ML-HSE06 gives Ni2Sb [P4/nmm] an estimated band-gap energy of 0.00 eV.
ML-r2SCAN predicts that Zn and Pt on each other's sites in Zn3PtSi4 [P21/m] (charge: 0) has an energy cost of swapping two nearby atoms of 0.64 eV.
ML-r2SCAN gives Er3BeTlS7 [P63] (remark: without LO-TO splitting) a highest-frequency Γ mode without LO–TO splitting of 519 cm^-1.
ML-r2SCAN predicts that the LuHf–amorphous ZrO2 interface (remark: a learned potential made the glass) has a work of separation W_sep without relaxation of 4.62 J/m².